At the ML-r²SCAN level, Co$_3$InMo$_3$Rb (space group P312, No. 149) shows a net magnetic moment of 0.001 μB per atom.
At the ML-r2SCAN+U and HSE06 level, ZnNiGe2O6 (space group C2/c) shows a highest polar longitudinal frequency of 894 cm-1.
At the ML-r2SCAN+rVV10 level, a (011) slab of BaFSbSe$_2$ (space group P-1, No. 2) shows a predicted gap at face of 1.43 eV.
According to ML-r²SCAN, Al$_5$Ca$_4$Sb$_2$Si$_5$Ta$_4$ (space group P2/m, No. 10) has a highest plasma frequency of 3.17 eV.
At the ML-r²SCAN level, V4Rh4Ir5 (space group I4/m) shows a resistivity times mean free path of 13.2 ×10⁻¹⁶ Ω m².
According to ML-r²SCAN, GeO$_6$ReTe (space group P-31m, No. 162) has a density of 7.65 g/cm³.
According to ML-r2SCANh, Ga26MoN27 (space group Fm-3m) has a largest atomic moment of 1.53 μB.
According to ML-HSE06, Li5As3P2F30 (space group R-3) has a refractive index of 1.360.
At the ML-r2SCAN+U level, FeLi$_3$NiO$_8$Sc$_3$ (space group C2, No. 5) (300 K) shows a frequency below which heat is carried (90%) of 260 cm-1.
According to ML-r²SCAN, Fe$_{14}$Ge$_4$Pd$_4$Pt$_{10}$Sc$_3$ (space group I-4, No. 82) has a resistivity times mean free path along worst axis of 27.1 ×10⁻¹⁶ Ω m².
According to ML-r²SCAN, GaGe$_3$Pt$_2$ (space group C222$_1$, No. 20) has a colour CIELAB (L*) of 79.2.
According to ML-r²SCAN, As$_2$Ca$_2$OSc$_2$ (space group I4/mmm, No. 139) has a daylight through a 10 nm film of 67.9 %.
According to ML-r2SCAN with HSE06 band edges, the point defect Ni$_\text{Ga}$ in AlGaP$_2$ (space group I-42d, No. 122) (growth conditions most conducive to defect formation) (remark: further charges may be stable) has a formation energy with Fermi level at valence band top (charge -1) of 2.75 eV.
At the ML-r²SCAN level, In$_2$Ir$_3$Y$_3$Zn (space group Amm2, No. 38) shows a reflectance (650 nm) of 55.0 %.
According to ML-r²SCAN, AuLa$_2$Si$_3$ (space group Fmmm, No. 69) has a Debye temperature of 356 K.
At the ML-r²SCAN level, Co2Cu5S8 (space group Cm) shows a volume of 16.5 Å³ per atom.